Rough figures, taken from calculations and perturbed at random.

The lowest energy found relative to the nearest pair (charge +2, 4.61 Å apart) obtained with approximate DFT (r2SCAN) for Al on Zn's site next to Ga on Zn's site in InGaZnO4 (P2/m, an ordered alloy) is about 0.0 eV.
The table lists the approximate DFT (r2SCAN) lowest energy found relative to the nearest pair (charge +1, 4.27 Å apart) for the (Al$_{\mathrm{Ti}}$ + V$_{\mathrm{O}}$) complex in anatase titanium(IV) oxide (I4$_1$/amd, tetragonal) as 0.46 eV.
Question: For the (F$_{\mathrm{O}}$ + Zn$_{\mathrm{Ga}}$) complex in monoclinic gallium sesquioxide, what is the lowest energy found relative to the nearest pair (charge 0, 4.49 Å apart) in approximate DFT (r2SCAN)? Answer: about 0.6 eV.
The table lists the approximate DFT (r2SCAN) lowest energy found relative to the nearest pair (charge -1, 4.44 Å apart) for the (C$_{\mathrm{S}}$ + F$_{\mathrm{S}}$) complex in 2H-moly disulfide (P6$_3$/mmc, hexagonal) as about 0.62 eV.
With the approximate DFT (r2SCAN) functional, the lowest energy found relative to the nearest pair (charge 0, 4.5 Å apart) for the (Al$_{\mathrm{Ga}}$ + B$_{\mathrm{Ga}}$) complex in hexagonal gallium mononitride works out to about 0.1 eV.
Q: What is the approximate DFT (r2SCAN) lowest energy found relative to the nearest pair (charge +1, 3.08 Å apart) for the (S$_{\mathrm{N}}$ + Sc$_{\mathrm{Al}}$) complex in wurtzite aluminium nitride? A: about -0.2 eV.
Result for the (Hf$_{\mathrm{In}}$ + N$_{\mathrm{O}}$) complex in c-diindium trioxide, approximate DFT (r2SCAN) level, lowest energy found relative to the nearest pair (charge 0, 4.28 Å apart): 0.13 eV.
Going by approximate DFT (r2SCAN), the lowest energy found relative to the nearest pair (charge +1, 3.43 Å apart) for F on O's site next to Y on Al's site in alpha-Al2O3 (R-3c) should be about 0.3 eV.
For a system consisting of the (Se$_{\mathrm{As}}$ + Si$_{\mathrm{As}}$) complex in zinc-blende gallium monoarsenide, the approximate DFT (r2SCAN) lowest energy found relative to the nearest pair (charge 0, 5.67 Å apart) is about 0.0 eV.
What does approximate DFT (r2SCAN) give for the lowest energy found relative to the nearest pair (charge +2, 3.61 Å apart) of C on Si's site next to O on C's site in 4H-SiC (P63mc)? 1.47 eV.
Question: For Mg on C's site next to P on C's site in C (Fd-3m), what is the lowest energy found relative to the nearest pair (charge -1, 3.56 Å apart) in approximate DFT (r2SCAN)? Answer: -0.02 eV.
We consider the (Ga$_{\mathrm{Si}}$ + Se$_{\mathrm{Si}}$) complex in diamond cubic elemental silicon, for which the approximate DFT (r2SCAN) lowest energy found relative to the nearest pair (charge +1, 3.85 Å apart) is 0.58 eV.
Approximate DFT (r2SCAN) puts the lowest energy found relative to the nearest pair (charge +3, 4.47 Å apart) for Ge on Y's site next to a vacancy of O in cubic Y2O3 (Ia-3) at about 1.18 eV.
For Lu on Hf's site next to a vacancy of O in monoclinic HfO2 (P21/c), the approximate DFT (r2SCAN) lowest energy found relative to the nearest pair (charge +1, 4.87 Å apart) is about 0.36 eV.
For C on O's site next to Ca on Zr's site in monoclinic ZrO2 (P21/c), we find the approximate DFT (r2SCAN) lowest energy found relative to the nearest pair (charge -4, 4.27 Å apart) to be about -0.56 eV.
We consider the (Ca$_{\mathrm{Ga}}$ + V$_{\mathrm{N}}$) complex in hexagonal gallium mononitride, for which the approximate DFT (r2SCAN) lowest energy found relative to the nearest pair (charge +2, 3.74 Å apart) is about 1.1 eV.
With approximate DFT (r2SCAN), the lowest energy found relative to the nearest pair (charge +1, 4.33 Å apart) for the (Cl$_{\mathrm{O}}$ + Ga$_{\mathrm{Al}}$) complex in α-aluminum(III) oxide is 0.3 eV.
